Surrogate-model predictions:

Ni3(AlO3)2 (space group Pnnm) by ML-r2SCAN+U and HSE06 => total infrared intensity 7061 km/mol
Y3MnBS7 (space group P6_3) by ML-r2SCAN and HSE06 => total infrared intensity 6450 km/mol
Rb2PuF6 (space group P-3m1) by ML-r2SCAN and HSE06 => total infrared intensity 1736 km/mol
Ca3Mn2O7 (space group Cmc2_1) by ML-r2SCAN+U and PBEsol+U => total infrared intensity 18189 km/mol